Estimates, from a fitted model

Using PuH4N4O10? Its ML-estimated atomic volume is 11.96 Å³.
Key facts about Zr2.82Th3.18BI12
• ML-estimated atomic volume: 36 Å³